In what follows, the ML-estimated formation enthalpy of CeCuNO is taken as -1.85 eV/atom.